## Na3CoF7 (Cm), (20-1) face, from the bulk band edges
ML-r²SCAN+U results
ionisation energy: 8.3 eV

## Sr3Au2 (R-3)
ML-DFT (r2SCAN) results
plasma frequency: 2.3 eV

## Ba2RuF8 (P-1)
ML-DFT (r2SCAN) results
heat of formation: -3.2 eV per atom

## C16H4O4F4 (P-1)
ML-r²SCAN+rVV10 results
hole effective mass: 4 m_0